* a-Te39Ge31Sb15Zr15: ML-r²SCAN (remark: a learned potential made the glass) static relative permittivity εr 28.9
* a-Se61As30S9: ML-r²SCAN (remark: a learned potential made the glass) static relative permittivity εr 10.1
* a-Ta2O5-Nb2O5-MgO (26.1 mol% MgO and 18.3 mol% Nb2O5, balance Ta2O5): ML-r²SCAN (remark: a learned potential made the glass) static relative permittivity εr 18.7
* a-SiO2-Na2O (25 mol% Na2O, balance SiO2): ML-r²SCAN (remark: a learned potential made the glass) static relative permittivity εr 5.60
* a-MgO-SiO2 (26 mol% SiO2, balance MgO): ML-r²SCAN (remark: a learned potential made the glass) static relative permittivity εr 8.7
* a-Se59Sb37Ge4: ML-r²SCAN (remark: a learned potential made the glass) static relative permittivity εr 25.6
* amorphous Sn61Si22Ni17 oxide: ML-r²SCAN (remark: a learned potential made the glass) static relative permittivity εr 11.8
* amorphous In64Al25Zr11 oxide: ML-r²SCAN (remark: a learned potential made the glass) static relative permittivity εr 15.2
* amorphous Bi27S73: ML-r²SCAN (remark: a learned potential made the glass) static relative permittivity εr 16.4
* a-Al2O3-SnO2-B2O3-Nb2O5 (26.1 mol% SnO2, 4.3 mol% B2O3 and 4.3 mol% Nb2O5, balance Al2O3): ML-r²SCAN (remark: a learned potential made the glass) static relative permittivity εr 10.1
* a-Se60Ge23Sb17: ML-r²SCAN (remark: a learned potential made the glass) static relative permittivity εr 15.8
* a-Se67Ge14In13Ag6: ML-r²SCAN (remark: a learned potential made the glass) static relative permittivity εr 13.9
* amorphous Ta79La21 oxide: ML-r²SCAN (remark: a learned potential made the glass) static relative permittivity εr 19.6
* a-La2O3-Al2O3-HfO2-Sc2O3 (36.1 mol% HfO2, 19.7 mol% Al2O3 and 6.6 mol% Sc2O3, balance La2O3): ML-r²SCAN (remark: a learned potential made the glass) static relative permittivity εr 19.9
* amorphous Nb2O5/BaO-doped GeO2 (16.3 mol% Nb2O5 and 7 mol% BaO): ML-r²SCAN (remark: a learned potential made the glass) static relative permittivity εr 9.4
* a-ZnO-In2O3-Al2O3 (21 mol% In2O3 and 6.4 mol% Al2O3, balance ZnO): ML-r²SCAN (remark: a learned potential made the glass) static relative permittivity εr 13.4